{"formula": "Sc3SnN2", "sg": "P63/mmc", "xc": "ML-r2SCAN", "absorption of a small sphere in water (400 to 700 nm) [μm²/μm³]": 23.0}
{"formula": "Cu(111)/NaTlO₂(101̄1)", "xc": "ML-r2SCAN+rVV10", "shortest distance across [Å]": 1.96}